Predictions of a model fitted to DFT for known or invented materials (not first-principles results).

We ran ML-r2SCAN+rVV10 with HSE06 band edges on 1L-phosphorene/TaN(110) (remark: this method failed a lab check) and found that its n-type Schottky barrier height is 0.57 eV.
When 1L-GeSe/ZrSiSe is calculated with ML-r2SCAN+rVV10 with HSE06 band edges (remark: this method failed a lab check), the n-type Schottky barrier height is 1.54 eV.
We ran ML-r2SCAN+rVV10 with HSE06 band edges on 1L-SnS/AuAl2(111) (remark: this method failed a lab check) and found that its n-type Schottky barrier height is 0.85 eV.
We ran ML-r2SCAN+rVV10 with HSE06 band edges on 1L-MoSSe (S side down)/TaN(100) (remark: this method failed a lab check) and found that its n-type Schottky barrier height is 0.42 eV.